Surrogate-model predictions

estimated r²SCAN+rVV10 run on R-3m CaGa2As2(11-20)/I4/mmm Nd2O2Te(103) finished: work of separation = 0.82 J m-2
estimated r²SCAN+rVV10 run on I4/mmm TiAl3(112) on Pnma GeSe(001) (remark: this method failed a lab check: work of separation) finished: work of separation = 1.11 J m-2